Values estimated by a neural network (not calculations):

Li$_2$CdGeSe$_4$(010) slab in Pc, monoclinic / ML-BEEF-vdW, on RPBE's structures / energy of adsorption E$_{ad}$ of hydrogen at the BEEF-vdW level: 1.13 eV
Ga8Si in P2/m, (001) surface / an ML model of the study of adsorption in HSE06+D4 (starting from r2SCAN's structures) / ΔE$_{ads}$(OH) at the HSE06-D4 level: 0.13 eV
Sr$_3$Cu$_2$BiAs$_4$(111) slab in P4/m, tetragonal / ML-RPBE / E$_{ads}$(N) from RPBE: 1.11 eV
NiPtO3 in R3c, (0001) surface / ML-r²SCAN / r²SCAN adsorption energy of H: -1.11 eV